Surrogate-model predictions

Be on Si's site next to vanadium (V, which isn't a vacancy) on Si's site in 4H-SiC (space group P63mc) was studied in surrogate HSE06 (remark: shallow levels aren't counted), where its (2-/-) CTL above the VBM equals 1.96 eV.
Within ML-estimated HSE06, P on Hf's site next to Sc on Hf's site in monoclinic HfO2 (space group P21/c) (remark: shallow levels aren't counted) is found to have a (0/+) CTL above the VBM of 0.59 eV.